# ML estimates for known or invented materials (not calculations)

orthorhombic CsTmZnSe$_{3}$ [#63] by ML-r2SCAN and r2SCAN+rVV10 -> static dielectric constant 10.4
CaAu2SnSe4 [I222] by ML-r2SCAN and r2SCAN+rVV10 -> static dielectric constant 13.0
triclinic MgTlSbF$_{4}$ [#2] by ML-r2SCAN -> static dielectric constant 15.3
orthorhombic Ga$_{2}$GeO$_{4}$F$_{2}$ [#62] by ML-r2SCAN -> static dielectric constant 8.2
tetragonal ordered Ga$_{0.5}$Al$_{0.5}$Sb [#115] by ML-r2SCAN+rVV10 -> static dielectric constant 13.7
In2Ca4V4SiO16F6 [P-1] by ML-r2SCANh -> static dielectric constant 11.1
RbHg3F7 [C2/m] by ML-r2SCAN and HSE06 -> static dielectric constant 10.4
Hf3Ni4PbO12 [R-3] by ML-r2SCAN+U, with HSE06's ε∞ -> static dielectric constant 15.6